Predictions of a model fitted to DFT for possibly hypothetical materials (not calculations):

Formula	Symmetry	Functional	Position of the lowest plasmon resonance [eV]
HgIn6Te4	#2	ML-r2SCAN+rVV10	12.5
EuIrSi3	#107	ML-r²SCAN	17.6